To the reader: each result here is what a machine-learned model estimates the named functional would give, not a calculation or measurement. Some random noise has been added.

Going by ML-HSE06, the defect-pair binding energy for the nearest-neighbour pair of a single Au interstitial and the Sr-on-Ga substitution in InGaAs2 (P-4m2) (remark: all defects neutral) should be 1.7 eV.
Method: ML-HSE06; property: binding energy; structure: the first-neighbour pair formed by Ni occupying one C site and one Se atom in place of a host C atom in diamond (remark: all defects neutral); value: 4.51 eV.
The ML-HSE06 prediction for the neutral-pair binding energy (positive when the pair is more stable than its separate neutral parts) of the nearest-neighbour pair of P substituting for O and substitutional N on the O site in quartz-type GeO2 is 2.1 eV.
The ML-HSE06 functional places the pair binding energy (neutral charge states, negative if unbound) for a defect pair in cubic BN with an extra Ag atom between lattice sites next to substitutional C on the B site at 2.70 eV.
For a system consisting of the nearest-neighbour configuration of the F-on-O substitution and an extra Nb atom between lattice sites in θ-Al2O3, the ML-HSE06 pair stabilization energy (energy saved by combining two neutral defects into a neutral complex) is about 0.0 eV.
The defect-defect binding energy for the Mn_Hf substitutional defect next to the P_O substitutional defect in hafnon, HfSiO4 (remark: all defects neutral), according to ML-HSE06, is about 3.8 eV.
At the ML-HSE06 level, the neutral-state binding energy for Te occupying one S site directly beside a single Zr atom replacing Mo in bulk 2H-MoS2 is 0.3 eV.
Going by ML-HSE06, the complex binding energy (sum of the two neutral formation energies minus that of the neutral pair) for substitutional Ni on the Ga site immediately neighbouring H at a site normally held by Sb in GaSb should be 0.7 eV.
